{"formula": "Pd6CoMg", "sg": "P4/mmm, No. 123", "xc": "ML-r2SCAN meta-GGA", "interband ε2 (1.25 eV)": 33}
{"formula": "Sr3AlZnCu5Si", "sg": "Imm2", "xc": "ML-r2SCAN meta-GGA", "interband ε2 (3 eV)": 6.2}
{"formula": "Sr5La2Zn17", "sg": "P-3m1", "case": "neutral Zn vacancy", "xc": "ML-r2SCAN meta-GGA", "change of the net moment by a vacancy [μB]": 0.00}
{"formula": "Ba2LaMoO6", "sg": "C2/m", "xc": "ML-r2SCAN+U shifted to the HSE06 gap", "direct absorption at 589 nm [per μm]": 0}
{"formula": "NaCaSO4F", "sg": "C2/c, No. 15", "xc": "ML-r2SCAN+U", "vibrational free energy (50 K) [meV/atom]": 78}
{"formula": "ZnOS", "sg": "Cmce, No. 64", "xc": "ML-r2SCAN meta-GGA", "electron polaron mass [m_e]": 0.7}
{"formula": "Hf14Zn9Ni6Au3", "sg": "P4/mmm", "xc": "ML-r2SCAN meta-GGA", "permittivity at 633 nm (ε1)": 1}
{"formula": "Mg9BaGe3", "sg": "C2/m, No. 12", "xc": "ML-r2SCAN meta-GGA", "bulk over shear modulus": 1.6}